Estimates only: a machine-learned model predicted what each named method would give, and no value below is a calculation or measurement. Some random noise has been added.

Here the pair stabilization energy (energy saved by combining two neutral defects into a neutral complex) for Ta substituting for Si directly beside a single Ni atom replacing Si in SiGe (F-43m) is given by estimated HSE06 as 1.8 eV.
As for an extra Mn atom between lattice sites bound to a vacant site bordered by two Ga in substitutional positions in Si (Fd-3m), the neutral-interstitial binding energy with estimated HSE06 comes out at 2.4 eV.
For the defect in Si made by adding the Al interstitial to the vacancy-dopant cluster N3V, the incremental binding energy (separate cluster and interstitial minus the combined complex, all neutral) at the estimated HSE06 level of theory is about 2.8 eV.
The estimated HSE06 data give the interstitial trapping energy for vanadium at an interstitial site trapped by a cluster of four Mg substituted next to a vacancy in silicon (remark: all defects neutral) as 2.6 eV.
Next is the MgIn2V complex in Ge, where estimated HSE06 puts the total complex binding energy (summed formation energies of the neutral constituents minus that of the neutral cluster) at about 3.3 eV.
The pair binding strength (energy by which the neutral pair lies below its separate neutral constituents) that estimated HSE06 assigns to substitutional Mg on the Ge site paired with a single Zr atom replacing Si at nearest-neighbour distance in SiGe, ordered as zinc blende (the real alloy is random) is about 1.89 eV.
With estimated HSE06, the complex binding energy (sum of the two neutral formation energies minus that of the neutral pair) for Ru on a host lattice site and substitutional Y on the Si site on neighbouring sites in Si (Fd-3m) is 1.9 eV.
With estimated HSE06, the attachment energy (one extra neutral interstitial joining a neutral cluster, positive if bound) for the complex formed when the Mo interstitial joins the vacancy-dopant cluster ZnV in silicon is about 2.34 eV.
With the estimated HSE06 functional, the pairwise binding energy for Sb at a site normally held by Ge next to the W_i defect in SiGe (F-43m) (remark: all defects neutral) works out to about 0.4 eV.
According to estimated HSE06, the pair binding strength (energy by which the neutral pair lies below its separate neutral constituents) for one Na atom in place of a host Ge atom adjacent to Ag at an interstitial site in Ge equals 2.9 eV.
With estimated HSE06, the binding energy for an interstitial B atom as a nearest neighbour of one Cd atom in place of a host Ge atom in germanium (remark: all defects neutral) is 1.47 eV.
Evaluating the interstitial trapping energy for one Ti atom in an interstitial position added to a single Si2V defect in germanium (remark: all defects neutral) with estimated HSE06 gives about 3.6 eV.
